an ML model of a dielectric-dependent hybrid + spin-orbit coupling gives PbHfO3/PbZr0.75Sn0.25O3 on KTaO3(001) (remark: this method failed a lab check) a valence-band offset (PbHfO3 minus PbZr0.75Sn0.25O3) of 0.07 eV.